ZnSc2S4 (Fd-3m) was studied in ML-r2SCAN, quasi-harmonic to first order, where its mean linear thermal expansion at 300 K by r2SCAN equals 8.6 10⁻⁶/K.
Ba0.5Ca0.5Sn0.75Ti0.25O3/CaSnO3 on La0.5Y0.5Al0.25Lu0.75O3(001) was studied in an ML model of a dielectric-dependent hybrid+SOC (remark: this method failed a lab check), where its hole barrier from the first layer into the second equals 0.26 eV.
The (010) face of Ba3GaTiN4 (Pnna) was studied in ML-r2SCAN meta-GGA, where its work function equals 2.09 eV.
LuCuZn2Te4 (R3m) was studied in ML-r2SCAN+rVV10, where its hole mass equals 0.44 m_e.